formula  space group  functional  elastic tensor component C11 [GPa]
Ca2RuAu6  P-3m1  ML-r²SCAN  142
CaLa2ScTe4  P2/m  ML-r²SCAN  87
Zr5Sc22Sb2Ir8Ru  C2/m  ML-r²SCAN  143
OsAc₂LiO₆  P2₁/c  ML-r²SCAN  188
SnAg₈In₃Ti₈  P2₁  ML-r²SCAN  163
GdKTe₂  R-3m  ML-r²SCAN+rVV10  63
Ga₂Zn₂Ag₂Sc  R-3m  ML-r²SCAN  160
Ni₄Co₂Nd₂LaC₆  Fmmm  ML-r²SCAN  307
Au₄TiLa₃  Pmmm  ML-r²SCAN  106
Pd₃Nb₂Ti₆Zr₂Ba  P-4m2  ML-r²SCAN  178
SnAlCo₄  Pmc2₁  ML-r²SCAN  263
Sc₃MnV₄  I4/mcm  ML-r²SCAN  140
Pd2OF3  Amm2  ML-r²SCAN+U  148
V₂InAgO₇  P-1  ML-r²SCAN+U  136
AgBi(PO4)2  P-1  ML-r²SCAN  85
Rh₃Sc₂Y  P4/mmm  ML-r²SCAN  202
SrLa3Be8  R3m  ML-r²SCAN  89
Cr₂LaSrS₅  P2  ML-r²SCAN  112
YCo3Rh2  Cmmm  ML-r²SCAN  237
PtPdZr₄  P4/mcc  ML-r²SCAN  178
Cr₃AlO₈  P-1  ML-r²SCAN+U  327
TiAu3In2  P4/mmm  ML-r²SCAN  135
In₃Nb₉Pr₄B₄  P4mm  ML-r²SCAN  189
RhZr₄Ta  F-43m  ML-r²SCAN  180
TaInPd2  Amm2  ML-r²SCAN  223
BiCrSbO6  P63  ML-r²SCAN+U  251
CuIr₄Y₂Si₃  P4/mmm  ML-r²SCAN  258
ReC₃O₄I  Pbca  ML-r²SCAN  27
BaAlSiCl  P3m1  ML-r²SCAN  91
Sc2Au3Al2  Cmcm  ML-r²SCAN  164
GaIr₂LaSb  P4/nmm  ML-r²SCAN  194
Pt₄La₄Co₅  P1  ML-r²SCAN  150